Estimated by a model fitted to DFT

surrogate HSE predicts that a complex of S at the O position and Sr at the Y position (S_O–Sr_Y) in cubic Y₂O₃ (space group Ia3̄) has a binding energy E_b (isolated defects minus complex) for Fermi energy at the conduction band edge of 0.05 eV.

ML-HSE predicts that a Pt-vacancy complex (Pt_Ge–V_Ge) in Ge has a binding energy E_b (isolated defects minus complex) for Pt_Ge⁰ + V_Ge²⁻ ⇌ (Pt_Ge–V_Ge)²⁻ of 2.15 eV.

ML-predicted r²SCAN predicts that P diffusing interstitially in AlN (singly positive) has a migration barrier of 1.16 eV.

surrogate HSE gives a complex of Al at the Si position and Ba at the Si position (Al_Si–Ba_Si) in low quartz (SiO₂) (remark: shallow levels aren't counted) an E(2-/3-) - E_VBM of 4.79 eV.

estimated r²SCAN predicts that V_Zn-mediated Ag_Zn diffusion in ZnTe (doubly negative) has a migration barrier of 1.24 eV.

ML-HSE predicts that Hf on La's site next to Na on La's site in hexagonal La2O3 (space group P-3m1) has a binding energy E_b (isolated defects minus complex) for Hf_La¹⁺ + Na_La²⁻ ⇌ (Hf_La–Na_La)¹⁻ of 0.48 eV.

estimated HSE gives a complex of C at an interstitial site and Cu at an interstitial site (Cᵢ–Cuᵢ) in HfO₂ (space group Pca2₁) a binding energy E_b (isolated defects minus complex) for Fermi energy at the conduction band edge of 0.41 eV.

surrogate HSE predicts that a complex of Al at the Si position and Zr at the Si position (Al_Si–Zr_Si) in beta-Si₃N₄ (space group P6₃/m) (remark: shallow levels aren't counted) has an E(1-/2-) - E_VBM of 5.03 eV.

surrogate HSE gives a complex of Al at the Ga position and H at an interstitial site (Al_Ga–Hᵢ) in GaAs a binding energy E_b (isolated defects minus complex) for neutral defects of 0.08 eV.

ML-predicted r²SCAN predicts that Hf diffusing interstitially in rhombohedral YOF (net charge 0) has a migration barrier of 1.61 eV.

estimated HSE gives a complex of Mg at the Si position and Na at an interstitial site (Mg_Si–Naᵢ) in zircon-type HfSiO₄ a binding energy E_b (isolated defects minus complex) for Mg_Si¹⁻ + Naᵢ¹⁺ ⇌ (Mg_Si–Naᵢ)⁰ of 0.9 eV.

ML-estimated HSE gives a complex of Al at the Mg position and Co at an interstitial site (Al_Mg–Coᵢ) in MgO (remark: shallow levels aren't counted) an E_CBM - E(3+/2+) of 3.95 eV.